Estimates, from a fitted model

For each compound: ML-estimated formation enthalpy [eV/atom]; ML-estimated modulus of compression [GPa]; ML-estimated volume per atom [Å^3]; ML-estimated linear coefficient of thermal expansion [10⁻⁶/K]
Na7FeS12 | -0.86 26 22.7 25.5
K3Rh2 | 0.21 18 35.4 33.9
LaGe3 | -0.58 67 21.6 15.0
Cs3Ca3GaH12 | -0.45 21 17.59 23.4
Na2ICl·H2Rb | -1.15 16 24.6 35.0
Cs0.03Rb0.97SnCl3 (Pnma) | -1.60 17 31.6 30.1
Yb5Si3 (P63/mcm) | -0.70 58 24.3 14.7
Pb0.4Mn0.6F2 (Fm-3m) | -2.70 71 14.44 16.8
CaAl0.2Ni4.8 | -0.17 130 13.80 12.6
Ti2Ni-type Hf2Co | -0.34 120 17.97 10.6
Al3H2S3Cl23 | -0.86 7.6 26.9 31.6
TiBi | -0.38 72 23.6 12.9
Mo1.08Pt1.92 | -0.30 280 14.96 7.6
Cu4Br6O | -0.49 19 23.4 23.3
Na6Gd2Zn3Se3O18 | -1.97 72 13.30 16.5
Sm0.8Y0.2S | -2.29 69 22.4 13.6